Within ML-r²SCAN+rVV10, tetragonal In5AuSe8 in P-42m is found to have a single-crystal elastic constant C13 of 27 GPa.
Within ML-r2SCAN meta-GGA, trigonal Ir7Ga3AlSm2Ca in P-3m1 is found to have a single-crystal elastic constant C13 of 113 GPa.
orthorhombic Sn3VTi6AsO14 in Cmmm was studied in ML-r²SCAN+U, where its single-crystal elastic constant C13 equals 53 GPa.
Within ML-r2SCAN meta-GGA, hexagonal IrMoSrO6 in P6_3mc is found to have a single-crystal elastic constant C13 of 57 GPa.
Within ML-r2SCAN meta-GGA, trigonal Cu10RbKS6 in P3m1 is found to have a single-crystal elastic constant C13 of 23 GPa.
Within ML-r2SCAN meta-GGA, Sr2ZnGa4Ge3 in P-4m2 is found to have a single-crystal elastic constant C13 of 35 GPa.
Ra3BaF6 in P-31m was studied in ML-r²SCAN+rVV10, where its single-crystal elastic constant C13 equals 34 GPa.
Within ML-r²SCAN+rVV10 and r²SCAN, Ag2TeSe2S in Cc is found to have a single-crystal elastic constant C13 of 21 GPa.
tetragonal ZnGaRhTi in P4mm was studied in ML-r2SCAN meta-GGA, where its single-crystal elastic constant C13 equals 135 GPa.
monoclinic Zr4Hf8Te3C6S2O in Cm was studied in ML-r2SCAN meta-GGA, where its single-crystal elastic constant C13 equals 63 GPa.
Within ML-r2SCAN meta-GGA, orthorhombic Be4Fe3 in Immm is found to have a single-crystal elastic constant C13 of 85 GPa.
Within ML-r²SCAN+rVV10, SrTaAsS6 in P312 is found to have a single-crystal elastic constant C13 of 23 GPa.
Within ML-r2SCAN meta-GGA, tetragonal Mg5ZnLa2 in I4/mmm is found to have a single-crystal elastic constant C13 of 31 GPa.
triclinic Si18H28Cl4N4O10S2Mg in P-1 was studied in ML-r²SCAN+rVV10, where its single-crystal elastic constant C13 equals 9 GPa.
Within ML-r2SCAN meta-GGA, rhombohedral Pd4PtY3 in R-3m is found to have a single-crystal elastic constant C13 of 86 GPa.
Cr5S6 in P-31c was studied in ML-r2SCAN meta-GGA, where its single-crystal elastic constant C13 equals 50 GPa.
Within ML-r²SCAN+U, trigonal CoFeTa2GdCa2O11 in P3m1 is found to have a single-crystal elastic constant C13 of 101 GPa.
Within ML-r2SCAN meta-GGA, MgPd4ScAg in P4/mmm is found to have a single-crystal elastic constant C13 of 112 GPa.
Within ML-r2SCAN meta-GGA, monoclinic GaZnCuSe3 in Cm is found to have a single-crystal elastic constant C13 of 49 GPa.
Within ML-r2SCAN meta-GGA, orthorhombic TcMnAs2 in Pmn2_1 is found to have a single-crystal elastic constant C13 of 77 GPa.
tetragonal Pd4MgNi3 in I4/mmm was studied in ML-r2SCAN meta-GGA, where its single-crystal elastic constant C13 equals 138 GPa.
Within ML-r2SCAN meta-GGA, tetragonal AlPtMg4 in I422 is found to have a single-crystal elastic constant C13 of 50 GPa.
ZrPd9Ga2 in P4/mmm was studied in ML-r2SCAN meta-GGA, where its single-crystal elastic constant C13 equals 157 GPa.
tetragonal Cu6LaSi2 in P4/mmm was studied in ML-r2SCAN meta-GGA, where its single-crystal elastic constant C13 equals 100 GPa.
Within ML-r²SCAN+rVV10, orthorhombic ZnCe3Ba2Cs3S9 in Cmcm is found to have a single-crystal elastic constant C13 of 23 GPa.
rhombohedral Rh4HfY3 in R-3m was studied in ML-r2SCAN meta-GGA, where its single-crystal elastic constant C13 equals 106 GPa.
orthorhombic Ga5Ca10SrSb2As in Pmm2 was studied in ML-r²SCAN+rVV10, where its single-crystal elastic constant C13 equals 22 GPa.
orthorhombic Zn5Ag3 in Cmmm was studied in ML-r2SCAN meta-GGA, where its single-crystal elastic constant C13 equals 96 GPa.
orthorhombic Ni5ZrSc4 in Pmc2_1 was studied in ML-r2SCAN meta-GGA, where its single-crystal elastic constant C13 equals 90 GPa.
hexagonal Sn2Ga3PtMg3 in P-62m was studied in ML-r2SCAN meta-GGA, where its single-crystal elastic constant C13 equals 48 GPa.
CaLa2Al11Cu5 in P2/m was studied in ML-r2SCAN meta-GGA, where its single-crystal elastic constant C13 equals 48 GPa.
Within ML-r2SCAN meta-GGA, monoclinic Nb2Ti2Ca3O12 in C2/m is found to have a single-crystal elastic constant C13 of 114 GPa.